* film of Ni(001) on WSi2(101): ML-r2SCAN+rVV10 (remark: this method failed a lab check) equilibrium wetting angle θ_eq 57 deg